Surrogate-model predictions

formula	system	method	remark	0/-1 thermodynamic level below the CBM [eV]
cubic diamond (C)	one Cl atom in place of a host C atom and the K_i defect on neighbouring sites	surrogate HSE06	shallow levels aren't counted	1.56